Estimates for ideal, clean interfaces

estimated r2SCAN+rVV10 run on yttrium phosphide (100)/zirconium dihydride (101) interface finished: interface separation energy = 1.32 J/m^2
estimated r2SCAN+rVV10 run on I4/mmm Pt2Si(101) on I41/amd TiO2(101) (remark: this method failed a lab check: work of separation) finished: interface separation energy = 0.66 J/m^2
estimated r2SCAN+rVV10 run on nickel arsenide (10-10)/Nb3Si2(100) interface finished: interface separation energy = 2.96 J/m^2
estimated r2SCAN+rVV10 run on zirconium(10-11)/lead selenide (110) interface (remark: this method failed a lab check: work of separation) finished: interface separation energy = 2.32 J/m^2
estimated r2SCAN+rVV10 run on interface between CuZn(110) and shcherbinaite-structured vanadium pentoxide (001) (remark: this method failed a lab check: a work of adhesion's change between two substrates) finished: work of interfacial separation per unit area = 1.12 J/m^2
estimated r2SCAN+rVV10 run on interface between palladium(111) and ruthenium diboride-structured ruthenium diboride (110) (remark: this method has passed no lab check, and failed one on pairs that react) finished: work of interfacial separation per unit area = 4.22 J/m^2
estimated r2SCAN+rVV10 run on Fm-3m MgO(100) on Fm-3m Li2S(110) finished: interface separation energy = 0.52 J/m^2
estimated r2SCAN+rVV10 run on Im-3m Cr(110) on R-3c AlF3(01-12) (remark: this method failed a lab check: work of separation) finished: interface separation energy = 0.74 J/m^2
estimated r2SCAN+rVV10 run on disilicon dinitride oxide (110)/Ca3SnO(110) interface finished: interface separation energy = 2.09 J/m^2
estimated r2SCAN+rVV10 run on LaCuO3(11-20)/calcium titanate (010) interface (remark: this method failed a lab check: work of separation) finished: interface separation energy = 1.27 J/m^2
estimated r2SCAN+rVV10 run on Nb3Au(110)/hexagonal cadmium selenide (11-20) interface (remark: this method failed a lab check: work of separation) finished: interface separation energy = 2.29 J/m^2
estimated r2SCAN+rVV10 run on Cmcm CrB(010) on Pnma PdGe(011) finished: interface separation energy = 2.95 J/m^2
estimated r2SCAN+rVV10 run on Fm-3m Au(100) on Pm-3m YAg(100) finished: interface separation energy = 3.61 J/m^2
estimated r2SCAN+rVV10 run on VTc(111)/niobium-germanium(111) interface finished: interface separation energy = 5.77 J/m^2
estimated r2SCAN+rVV10 run on sodium(110)/Li2AgSb(110) interface (remark: this method failed a lab check: work of separation) finished: interface separation energy = 0.73 J/m^2
estimated r2SCAN+rVV10 run on Fm-3m Pb(110) on I4/mmm TiAl3(101) finished: interface separation energy = 1.84 J/m^2
estimated r2SCAN+rVV10 run on Pnma SrRuO3(010) on R-3m NaInS2(10-14) (remark: this method failed a lab check: work of separation) finished: interface separation energy = 1.74 J/m^2
estimated r2SCAN+rVV10 run on titanium dioxide (101) (P4_2/mnm)/yttrium orthoferrite (110) interface finished: interface separation energy = 2.17 J/m^2
estimated r2SCAN+rVV10 run on Pm-3m CuAu3(100) on Cmcm YSi(111) finished: interface separation energy = 2.69 J/m^2
estimated r2SCAN+rVV10 run on molybdenum(110)/TaRu(101) interface finished: interface separation energy = 5.67 J/m^2
estimated r2SCAN+rVV10 run on interface between molybdenum(110) and titanium disilicide (010) (C49 type) (remark: this method has passed no lab check, and failed one on pairs that react) finished: work of interfacial separation per unit area = 4.37 J/m^2
estimated r2SCAN+rVV10 run on Pm-3m NbIr3(111) on Fm-3m Co2MnSi(110) finished: interface separation energy = 4.76 J/m^2
estimated r2SCAN+rVV10 run on Fe(110) on ZrN(001) (rock salt structure) (remark: this method has passed no lab check, and failed one on pairs that react) finished: work of interfacial separation per unit area = 2.89 J/m^2
estimated r2SCAN+rVV10 run on P-62m Pd2Si(10-10) on I41/a CaWO4(101) (remark: this method failed a lab check: work of separation) finished: interface separation energy = 0.71 J/m^2
estimated r2SCAN+rVV10 run on TaRu(101)/magnesium silicide (110) interface (remark: this method failed a lab check: work of separation) finished: interface separation energy = 3.15 J/m^2
estimated r2SCAN+rVV10 run on scandium trialuminide (110)/zinc gallate (110) interface (remark: this method failed a lab check: work of separation) finished: interface separation energy = 2.6 J/m^2
estimated r2SCAN+rVV10 run on Pm-3m YbPd(111) on I41md NbAs(103) finished: interface separation energy = 2.4 J/m^2
estimated r2SCAN+rVV10 run on cubic cesium lead bromide (110)/magnesium tantalate (101) interface finished: interface separation energy = 0.45 J/m^2
estimated r2SCAN+rVV10 run on Pbam Ru5Si3(100) on Pnma BaBr2(001) (remark: this method failed a lab check: work of separation) finished: interface separation energy = 0.8 J/m^2
estimated r2SCAN+rVV10 run on MgAl2Se4(0001)/magnesium telluride (10-10) interface finished: interface separation energy = 0.16 J/m^2
estimated r2SCAN+rVV10 run on Fm-3m TiN(100) on I41/a SrMoO4(001) (remark: this method failed a lab check: work of separation) finished: interface separation energy = 0.73 J/m^2
estimated r2SCAN+rVV10 run on Zr5Te4(110)/arsenic(0001) interface finished: interface separation energy = 0.66 J/m^2